# Approximate values from a learned model for materials that may not exist (not simulated directly)

LaGaO3 (R-3c), Cl on O's site | ML-HSE06 (remark: further charges may be stable) | (−/0) charge transition level below the CBM 0.21 eV
Li6TaNbSe8 (C2/m), Se vacancy | ML-DD-RSH-CAM (remark: further charges may be stable) | (−/0) charge transition level below the CBM 0.11 eV
KBO2 (I-42d), Br on O's site | ML-r2SCAN with HSE06 band edges (remark: further charges may be stable) | (−/0) charge transition level below the CBM 1.48 eV
Ge(TeO$_{3}$)$_{2}$ (No. 14), point defect V$_{O}$ | ML-r2SCAN with HSE06 band edges (remark: further charges may be stable) | (−/0) charge transition level below the CBM 1.07 eV
NbSeBr$_{3}$ (No. 13), point defect O$_{Br}$ | ML-HSE06 (remark: further charges may be stable) | (−/0) charge transition level below the CBM 0.64 eV
gallium sulfide (GaS) (No. 194), point defect Sb$_{S}$ | ML-DD-RSH-CAM (remark: further charges may be stable) | (−/0) charge transition level below the CBM 1.86 eV
beta-BeO, point defect N$_{O}$ | ML-HSE06 (remark: further charges may be stable) | (−/0) charge transition level below the CBM 6.15 eV
Hf-Ni-Sn compound HfNiSn (No. 216), point defect Ga$_{Sn}$ | ML-r2SCAN with HSE06 band edges (remark: further charges may be stable) | (−/0) charge transition level below the CBM 0.43 eV
barium indium gallium oxide (Ba$_{2}$InGaO$_{5}$) (No. 74), point defect Li$_{Ga}$ | ML-HSE06 (remark: further charges may be stable) | (−/0) charge transition level below the CBM 2.36 eV
Cs4Cd2GeSiTe8 (Pca21), Te vacancy | ML-DD-RSH-CAM (remark: further charges may be stable) | (−/0) charge transition level below the CBM 0.33 eV
Be$_{2}$Si$_{2}$AsP$_{3}$ (No. 5), point defect C$_{P}$ | ML-r2SCAN with HSE06 band edges (remark: further charges may be stable) | (−/0) charge transition level below the CBM 1.64 eV
Lu$_{2}$Ge$_{2}$O$_{7}$ (No. 92), point defect N$_{O}$ | ML-r2SCAN with HSE06 band edges (remark: further charges may be stable) | (−/0) charge transition level below the CBM 3.01 eV
C$_{16}$H$_{16}$O$_{5}$S (No. 2), point defect Te$_{O}$ | ML-r2SCAN+rVV10 with HSE06 band edges (remark: further charges may be stable) | (−/0) charge transition level below the CBM 0.44 eV
ZnAl$_{2}$Po$_{4}$ (No. 4), point defect Po$_{i}$ | ML-HSE06 (remark: further charges may be stable) | (−/0) charge transition level below the CBM 0.36 eV
Mg$_{2}$(BO$_{3}$)F (No. 62), point defect N$_{O}$ | ML-HSE06 (remark: further charges may be stable) | (−/0) charge transition level below the CBM 3.56 eV
Ni$_{2}$Sb$_{2}$TeSe$_{3}$ (No. 5), point defect Si$_{Sb}$ | ML-HSE06 (remark: further charges may be stable) | (−/0) charge transition level below the CBM 0.64 eV
potassium indium telluride (KInTe$_{2}$) (No. 122), point defect Sb$_{Te}$ | ML-HSE06 (remark: further charges may be stable) | (−/0) charge transition level below the CBM 1.10 eV
Al$_{6}$In$_{3}$Ga$_{3}$As$_{4}$P$_{8}$ (No. 4), point defect As$_{Ga}$ | ML-r2SCAN with HSE06 band edges (remark: further charges may be stable) | (−/0) charge transition level below the CBM 0.19 eV
ScCuTeS (No. 14), point defect As$_{Te}$ | ML-HSE06 (remark: further charges may be stable) | (−/0) charge transition level below the CBM 0.95 eV
Ag2Al2OSe3 (Pna21), O vacancy | ML-HSE06 (remark: further charges may be stable) | (−/0) charge transition level below the CBM 0.13 eV
Cu4HfS4 (I-42m), Hf vacancy | ML-r2SCAN with HSE06 band edges (remark: further charges may be stable) | (−/0) charge transition level below the CBM 1.74 eV
Ca$_{2}$Ge$_{3}$O$_{8}$ (No. 12), point defect Au$_{Ca}$ | ML-HSE06 (remark: further charges may be stable) | (−/0) charge transition level below the CBM 2.04 eV
zinc titanium nitride (ZnTiN$_{2}$) (No. 122), point defect Li$_{Zn}$ | ML-r2SCAN with HSE06 band edges (remark: further charges may be stable) | (−/0) charge transition level below the CBM 2.89 eV
TlCu2NbSe4 (Ama2), interstitial Se | ML-r2SCAN+rVV10 with HSE06 band edges (remark: further charges may be stable) | (−/0) charge transition level below the CBM 0.70 eV
ordered Mg$_{0.75}$Hg$_{0.25}$Te (No. 215), point defect P$_{Te}$ | ML-r2SCAN+rVV10 with HSE06 band edges (remark: further charges may be stable) | (−/0) charge transition level below the CBM 1.45 eV
Cu2BeSnTeSe3 (Cm), C on Te's site | ML-DD-RSH-CAM (remark: further charges may be stable) | (−/0) charge transition level below the CBM 0.63 eV
Ca3GeTe4 (R-3m), Ca on Ge's site | ML-HSE06 (remark: further charges may be stable) | (−/0) charge transition level below the CBM 0.09 eV
Cd2GeSiAs4 (I-4), Sc on Cd's site | ML-r2SCAN+rVV10 with HSE06 band edges (remark: further charges may be stable) | (−/0) charge transition level below the CBM 0.01 eV
ordered W$_{0.5}$Mo$_{0.5}$Se$_{2}$ (No. 187), point defect Ni$_{W}$ | ML-HSE06 (remark: further charges may be stable) | (−/0) charge transition level below the CBM 0.74 eV
zinc beryllium selenide (ZnBe$_{3}$Se$_{4}$) (No. 215), point defect Cu$_{Be}$ | ML-HSE06 (remark: further charges may be stable) | (−/0) charge transition level below the CBM 2.43 eV
Cd$_{2}$MgSe$_{2}$S (No. 36), point defect Cu$_{Mg}$ | ML-HSE06 (remark: further charges may be stable) | (−/0) charge transition level below the CBM 1.24 eV